* O12 P4 Sb1 (space group P2$_{1}$): ML-r²SCAN distance to the next conduction band 0.12 eV